Estimated by a model fitted to DFT

We ran estimated HSE on the Ni interstitial next to the Ni interstitial in ZB gallium arsenide and found that its association energy (Ni_{i}^{×} + Ni_{i}^{•} ⇌ (Ni_{i}–Ni_{i})^{•}, positive = bound) is 0.23 eV.
We ran estimated HSE on an Al dopant on an Y site next to the Li interstitial in cubic yttrium oxide and found that its association energy (E_F = E_v + E_g/2, positive = bound) is 0.53 eV.